{"formula": "As1 Sb3 Se6", "sg": "R3", "case": "(0001)-oriented surface", "xc": "ML-r²SCAN", "surface energy [J/m²]": 0.06}
{"formula": "Cd₀.₁₈₇₅Zn₀.₈₁₂₅Se/GaP₀.₂₅As₀.₇₅ heterojunction (substrate: ZnSe(110))", "xc": "ML-HSE06 + spin-orbit coupling", "remark": "this method failed a lab check", "electron barrier from the first layer into the second [eV]": 0.15}